Neural-network predictions for materials that may not exist:

Within ML-r²SCAN with HSE06's shift, amorphous silicon barium sodium oxynitride (Si0.51Ba0.3Na0.19O0.513N0.602) (remark: a learned potential made the glass; this method failed a lab check) is found to have a refractive index n at λ = 633 nm of 1.88.